Surrogate-model predictions

ML-r2SCAN+rVV10 gives P6422 TaSi2(0001) on Cmc21 Si2N2O(100) (remark: this method failed a lab check: work of separation) a work of separation of 2.7 J/m2. ML-r2SCAN+rVV10 predicts that cubic CsBr(100) with a rhombohedral CuGaO$_2$(01-12) overlayer has a work of separation of 0.47 J/m2. ML-r2SCAN+rVV10 predicts that Pm-3m YZn(100) on Pm-3n Mo3Ge(110) has a work of separation of 4.11 J/m2. ML-r2SCAN+rVV10 gives tetragonal ZnGa$_2$Te$_4$(100) with an orthorhombic SrHfO$_3$(010) overlayer a work of separation of 0.45 J/m2.